Calculated results with some random noise added

alpha-quartz SiO2 [P3221], Ge substituting for Si next to a Si vacancy defect by approximate HSE (remark: Ge_Si–v_Si(-1) may not be converged; Ge_Si–v_Si can rearrange into a lower defect) → transition level above valence band (0/-1) 3.75 eV
4H-SiC, Ti substituting for Si next to an interstitial N atom by approximate HSE (remark: Ti_Si–N_i can rearrange into a lower defect; N_i can rearrange into a lower defect) → binding energy (positive if they attract) (Ti_Si(0) + N_i(+2) → Ti_Si–N_i(+2)) 0.72 eV